Neural-network predictions for real and hypothetical materials:

| compound | space group | system | theory | remark | result |
|---|---|---|---|---|---|
| NaMg2Sb2 | R-3m | - | ML-r2SCAN+rVV10 | - | K_0 31.4 GPa |
| MgSbF6 | P-1 | - | ML-r2SCAN | - | conduction-band effective mass 3.3 m_e |
| Zn16Te4Se8S3O | P212121 | - | ML-r2SCAN | - | optical permittivity ε_opt 6.74 |
| MgCO3 | R-3 | neutral V_O center, oxygen chemical potential at its upper limit | ML-r2SCAN | - | E_f 5.27 eV |
| Ga2SiO5 | Cmcm | neutral V_Si center, silicon chemical potential at its upper limit | ML-r2SCAN | - | E_f 12.98 eV |
| amorphous La21.6Si6.8Sc5.3Zr4.2O62.2 | - | - | ML-r2SCAN+rVV10 | a learned potential made the glass | E 90 GPa |
| BPH | R3m | - | ML-r2SCAN | - | K_0 43.6 GPa |
| Hf2ZrCu4Si4 | P21 | - | ML-r2SCAN | - | predicted E_gap 0.00 eV |